{"formula": "stack of two FeO(OH) monolayers", "xc": "ML-r2SCAN+rVV10", "remark": "this method failed a lab check", "work of separation [J/m^2]": 0.912}
{"formula": "bilayer LiC2Se2O6F6", "xc": "ML-r2SCAN+rVV10", "remark": "this method failed a lab check", "work of separation [J/m^2]": 0.181}